Rough figures, taken from calculations and perturbed at random

monoclinic HfO2, aluminum–copper defect pair (Al_Hf–Cu_i) by approximate HSE06 => (0/−2) level relative to the valence band maximum 5.2 eV
AlN (aluminum nitride), hafnium–lithium defect pair (Hf_Al–Li_Al) by approximate HSE06 => (0/−1) level relative to the valence band maximum 1.3 eV
GaN (gallium nitride), beryllium–cadmium defect pair (Be_Ga–Cd_Ga) by approximate HSE06 => (−1/−2) level relative to the valence band maximum 1.11 eV
α-Al2O3, hydrogen–hydrogen defect pair (H_i–H_i) by approximate HSE06 (remark: a lower state of H_i–H_i(+3) may be missing) => (+3/+2) level relative to the valence band maximum 0.17 eV